Surrogate-model predictions

Hf0.5Zr0.5O2 in hafnia's polar orthorhombic form, with Hf and Zr in alternate (001) planes, Be atom occupying a Zr site paired with Zn substituting for Zr | ML-estimated HSE06 | binding energy of the complex formed via Be_Zr(+1) + Zn_Zr(+1) → Be_Zr–Zn_Zr(+2) 1.21 eV
α-quartz SiO2, V_Si vacancy beside a strontium atom occupying a silicon site | ML-predicted HSE06 | complex binding energy, Sr_Si(-2) + v_Si(-4) → Sr_Si–v_Si(-6) -1.83 eV
periclase (MgO), C substituting for O and a single O vacancy on neighbouring sites | ML-predicted HSE06 | stabilization energy of the pair in C_O(+4) + v_O(+2) → C_O–v_O(+6) -2.06 eV
monoclinic HfO2, interstitial Fe beside As replacing a Hf atom | ML-predicted HSE06 | binding energy of the -2 complex 1.29 eV
ZnTe in F-43m, Si at a site normally held by Zn paired with the Cl_Te substitutional defect at nearest-neighbour distance | ML-estimated HSE06 | binding energy (positive if they attract) (Fermi level at mid-gap) 0.75 eV
crystalline InGaZnO4, with Ga and Zn ordered in rows, nearest-neighbour configuration of Nb substituting for In and Al occupying one Zn site | ML-estimated HSE06 | binding energy with pair and constituents neutral -0.51 eV
diamond, Mg on C's site next to Pt on C's site | estimated HSE06 | energy lowering upon pairing, Mg_C(-2) + Pt_C(0) → Mg_C–Pt_C(-2) 2.96 eV
wurtzite GaN, nearest-neighbour pair of an extra Na atom between lattice sites and Be on the Ga sublattice | ML-estimated HSE06 | binding energy when E_F lies at the valence band's top 0.44 eV
monoclinic gallia, interstitial vanadium atom next to Hf substituting for Ga | ML-predicted hybrid DFT (HSE06) | binding energy (positive if they attract) (Hf_Ga(+1) + vanadium_i(+3) → Hf_Ga–vanadium_i(+4)) -1.17 eV
fluorite CeO2, interstitial Cu next to interstitial K | ML-estimated HSE06 | binding energy, neutral complex from neutral partners 0.63 eV
3C-SiC, first-neighbour pair formed by a vacancy left by a missing Si atom and Cl at a site normally held by C | estimated HSE06 | binding energy (positive if they attract) (Cl_C(+1) + v_Si(-1) → Cl_C–v_Si(0)) 5.05 eV
zinc-blende GaP in F-43m, V_Ga-Fe_i complex | ML-predicted HSE06 | binding energy of the complex formed via v_Ga(-3) + Fe_i(+1) → v_Ga–Fe_i(-2) 2.11 eV
Cu2O in Pn-3m, Mo replacing a Cu atom next to substitutional Sn on the Cu sublattice | ML-HSE06 | E_B (neutral) 0.5 eV
zinc-blende AlAs in F-43m, bromine on the arsenic site next to a tantalum atom occupying an aluminum site | estimated HSE06 | binding energy with the Fermi level at the valence band's top -1.47 eV
2H-AlN, one Cl atom in place of a host N atom adjacent to the Mn_i defect | ML-estimated HSE06 | complex binding energy for total charge +2 0.16 eV
c-Si, I_Si-In_Si complex | ML-estimated HSE06 | binding energy (positive if they attract) (I_Si(+2) + In_Si(-1) → I_Si–In_Si(+1)) 1.52 eV